Surrogate-model predictions for known or invented materials (not calculations)

Si₂₇B₄.₃Sr₄.₃O₆₄.₅ glass by ML-r2SCAN with HSE06's shift (remark: a learned potential made the glass; this method failed a lab check) => estimated optical band gap Eg from the Tauc plot 6.97 eV
titanium-arsenic-antimony-phosphorus glass (20 at.% Ti, 63 at.% As, 10 at.% Sb and 7 at.% P) by ML-r2SCAN with HSE06's shift (remark: a learned potential made the glass; this method failed a lab check) => estimated optical band gap Eg from the Tauc plot 1.34 eV
Ca₂₂.₂In₂₂.₂O₅₅.₆ glass by ML-r2SCAN with HSE06's shift (remark: a learned potential made the glass; this method failed a lab check) => estimated optical band gap Eg from the Tauc plot 2.83 eV
germanium-silicon-tellurium-selenium glass (13 at.% Ge, 30 at.% Si, 21 at.% Te and 36 at.% Se) by ML-r2SCAN with HSE06's shift (remark: a learned potential made the glass; this method failed a lab check) => estimated optical band gap Eg from the Tauc plot 1.46 eV
amorphous In54Au32Li14 oxide by ML-r2SCAN with HSE06's shift (remark: a learned potential made the glass; this method failed a lab check) => estimated optical band gap Eg from the Tauc plot 2.48 eV
amorphous Ge34Bi66 by ML-r2SCAN with HSE06's shift (remark: a learned potential made the glass; this method failed a lab check) => estimated optical band gap Eg from the Tauc plot 0.59 eV
germanium-phosphorus-selenium glass (45 at.% Ge, 8 at.% P and 47 at.% Se) by ML-r2SCAN with HSE06's shift (remark: a learned potential made the glass; this method failed a lab check) => estimated optical band gap Eg from the Tauc plot 0.89 eV
Y₂₄.₈Si₁₃.₉O₅₄N₇.₄ glass by ML-r2SCAN with HSE06's shift (remark: a learned potential made the glass; this method failed a lab check) => estimated optical band gap Eg from the Tauc plot 4.85 eV